Machine-learning estimates, not calculations

formula  theory  remark  work of separation [J/m²]
orthorhombic Rb$_{2}$P$_{3}$(111) with a cubic TiCoSb(100) overlayer  surrogate r²SCAN+rVV10  -  1.14
cubic Y$_{2}$O$_{3}$(110) with a cubic V(110) overlayer  surrogate r²SCAN+rVV10  this method failed a lab check: work of separation  1.88
orthorhombic ZrSi$_{2}$(021) with a TaN(10-10) (P-6m2) overlayer  surrogate r²SCAN+rVV10  -  1.34
orthorhombic P(010) with an orthorhombic TaB(111) overlayer  surrogate r²SCAN+rVV10  this method failed a lab check: work of separation  1.89
Fm-3m LaH2(111) on I4/mmm In(001)  surrogate r²SCAN+rVV10  -  1.37
Pm-3m HfRu(100) on P21/c La2SiO5(010)  surrogate r²SCAN+rVV10  this method failed a lab check: work of separation  1.48
TiSi$_{2}$(111) (Fddd) with a cubic ScAs(100) overlayer  surrogate r²SCAN+rVV10  -  1.04
cubic CoCr$_{2}$O$_{4}$(111) with a tetragonal Pd$_{4}$S(100) overlayer  surrogate r²SCAN+rVV10  this method failed a lab check: work of separation  1.92